formula; symmetry; functional; result
KTl₃S₅; C2/m, #12; ML-r2SCAN; estimated lowest direct bandgap 1.10 eV
Sr2GaSnP; P21/m; ML-r2SCAN+rVV10 shifted to the HSE06 gap; estimated absorption onset energy minus bandgap 0.619 eV